Estimated by a model fitted to DFT

## RbF(100) covered by Ta₃B₂(100)
ML-r2SCAN+rVV10 results
remark: this method failed a lab check: work of separation
W_sep: 0.69 J/m2

## ZnV₂O₆(201) covered by TaB(010)
ML-r2SCAN+rVV10 results
remark: this method failed a lab check: work of separation
W_sep: 3.59 J/m2

## Cu(100) covered by YbIn(110)
ML-r2SCAN+rVV10 results
W_sep: 2.84 J/m2

## Zn₂PN₃(100) covered by Ho(101̄0)
ML-r2SCAN+rVV10 results
remark: this method failed a lab check: work of separation
W_sep: 2.52 J/m2

## CoS₂(100) covered by RuB₂(110)
ML-r2SCAN+rVV10 results
W_sep: 1.85 J/m2

## GaSb(110) covered by TbHg(100)
ML-r2SCAN+rVV10 results
remark: this method failed a lab check: work of separation
W_sep: 2.16 J/m2

## Cmcm Hf3AlN(010) on Fd-3m SrPd2(110)
ML-r2SCAN+rVV10 results
W_sep: 3.83 J/m2

## Im-3m W(110) on P4/mmm K2PdCl4(001)
ML-r2SCAN+rVV10 results
remark: this method failed a lab check: work of separation
W_sep: 0.2 J/m2

## Ag(111) covered by Nb₂GaC(0001)
ML-r2SCAN+rVV10 results
W_sep: 3.03 J/m2

## hexagonal La(0001) covered by PrMg(110)
ML-r2SCAN+rVV10 results
W_sep: 1.71 J/m2

## ZnGa₂O₄(111) covered by InGaO₃(0001)
ML-r2SCAN+rVV10 results
W_sep: 2.12 J/m2

## Cu₂CdGeSe₄(001) covered by Ta₂Ni(110)
ML-r2SCAN+rVV10 results
remark: this method failed a lab check: work of separation
W_sep: 2.86 J/m2